Rough figures, taken from calculations and perturbed at random.

With the approximate r²SCAN functional, the energy relative to the main interface site (as an interstitial, in the interior of In0.25Ga0.75As) for Cl as an interstitial at the interface of In0.25Ga0.75As on GaAs(001) (1.56×10¹⁴ per cm²) works out to -0.05 eV.
The approximate r2SCAN with HSE06 band edges functional places the electron barrier for a film of NbSi2 on SiGe(110) at 0.87 eV.
For reference, the approximate r²SCAN lowest energy found relative to the nearest pair (charge +1, 4.98 Å apart) for a W dopant on an In site complexed with a C dopant on an O site in c-diindium trioxide (remark: a level of C_O–W_In may be missing) is 2.14 eV.
The predicted electron barrier from the lower sheet into the upper for ZrSe2 on PtS2, using approximate r2SCAN+rVV10 with HSE06 band edges, is -0.69 eV.
Note on a P dopant on a Si site in zircon-type hafnium(IV) silicate: metastable transition level above valence band (0/-1) with approximate HSE is 4.45 eV.
Our approximate r²SCAN estimate of the migration barrier (along [0 1 0]) for Mo_i migration in germanium(IV) oxide (No. 136, rutile, net charge +5, unpaired electrons: 1) (remark: r2SCAN's barrier changed by +0.49 eV from the smaller supercell to the larger, so it may not be converged in the cell's size) is 2.47 eV.
Based on approximate r²SCAN, the vacancy formation energy for Mo-vacancy-assisted migration of Mo-site Al in molybdenum (No. 229, bcc) is estimated at 2.8 eV.
The approximate r2SCAN+rVV10 with HSE06 band edges valence offset (film less substrate) for Fm-3m CaF2(111) on P42/mnm TiO2(110) is about -2.49 eV.
Result for O in place of N at the interface of In0.25Ga0.75N on GaN(0001) (2.85×10¹⁴ per cm²), approximate HSE level, segregation energy (from the interior of GaN): about -0.49 eV.
With the approximate r2SCAN+rVV10 with HSE06 band edges functional, the electron barrier for ZrOS(100) [P213] covered by PtGe(001) [Pnma] (remark: this method failed a lab check: a barrier's change between two metals on one substrate) works out to about 1.03 eV.
For reference, the approximate HSE migration barrier (along [0 0 1]) for Na_i migration in germanium(IV) oxide (No. 152, α-quartz, singly positive) (remark: 1 of the search's elastic bands or relaxations gave no result, which could hide a lower path) is 0.43 eV.
Here the shift of the electron barrier for P substituting for Si in plane 5 (site 4, 4 Si neighbors) at the a-Ti0.50Si0.50/Si interface, sample 14 is given by approximate HSE06 + spin-orbit coupling as -0.87 eV.
Approximate r²SCAN predicts the energy relative to the main interface site (in place of Si, in the second atomic layer of Si) for B in place of Ge or Si at the interface of Ge on Si(110) (1.59×10¹⁴ per cm²) to be about 0.2 eV.
This section concerns the (10-14) ruthenium grain boundary containing an interstitial chlorine impurity in cavity 2, whose segregation energy per defect in approximate r²SCAN is about -3.10 eV.
Going by approximate HSE06 + spin-orbit coupling, the shift of the electron barrier for B substituting for Si in plane 2 (site 1, 4 Si neighbors) at the a-Ni0.50Si0.50/Si interface, sample 1 should be about 0.33 eV.
Q: What is the approximate r²SCAN transition level above valence band (-1/-2) for a W dopant on a Hf site complexed with a La dopant on a Hf site in monoclinic hafnium(IV) oxide (No. 14)? A: 4.6 eV.
